Estimates for ideal, clean interfaces

{"formula": "Fm3̄m NbC(100)/I4/m Ta₄N₅(001) junction", "xc": "ML-r²SCAN+rVV10", "work of separation (WoS) [J/m²]": 3.48}
{"formula": "I4/m Nb₅Se₄(100)/Pm3̄m HfIr₃(110) junction", "xc": "ML-r²SCAN+rVV10", "work of separation (WoS) [J/m²]": 2.79}
{"formula": "Fm3̄m YH₂(111)/R3̄m HgIn(011̄2) junction", "xc": "ML-r²SCAN+rVV10", "work of separation (WoS) [J/m²]": 1.31}
{"formula": "Fm3̄m ScSb(100)/P6₂22 NbGe₂(0001) junction", "xc": "ML-r²SCAN+rVV10", "work of separation (WoS) [J/m²]": 1.87}
{"formula": "Cmce Ga(111)/Fm3̄m MgO(100) junction", "xc": "ML-r²SCAN+rVV10", "remark": "this method failed a lab check: work of separation", "work of separation (WoS) [J/m²]": 0.56}
{"formula": "P6₃/mmc AuSn(101̄1)/I4/mmm In(110) junction", "xc": "ML-r²SCAN+rVV10", "work of separation (WoS) [J/m²]": 1.39}
{"formula": "interface between Ba(110) and N-terminated Ta₂N(1̄21̄1) (ε-Fe2N structure)", "xc": "ML-r²SCAN+rVV10", "remark": "this method has passed no lab check, and failed one on pairs that react", "interfacial cleavage energy [J/m²]": 1.75}
{"formula": "P6̄m2 WN(101̄0)/P4₂/mnm TaO₂(100) junction", "xc": "ML-r²SCAN+rVV10", "work of separation (WoS) [J/m²]": 1.99}
{"formula": "I41/amd Sn(110) on R-3m CuAlO2(11-20)", "xc": "ML-r²SCAN+rVV10", "remark": "this method failed a lab check: work of separation", "work of separation (WoS) [J/m²]": 0.88}
{"formula": "Fm3̄m TaC(100)/Pm3̄m AuZn(100) junction", "xc": "ML-r²SCAN+rVV10", "work of separation (WoS) [J/m²]": 2.8}
{"formula": "I41/amd MoB(001) on Fm-3m NaH(100)", "xc": "ML-r²SCAN+rVV10", "remark": "this method failed a lab check: work of separation", "work of separation (WoS) [J/m²]": 0.95}
{"formula": "interface between Al₃Sc(111) and Sb₂O₃(100) (valentinite structure)", "xc": "ML-r²SCAN+rVV10", "remark": "this method failed a lab check: a work of adhesion's change between two substrates", "interfacial cleavage energy [J/m²]": 0.48}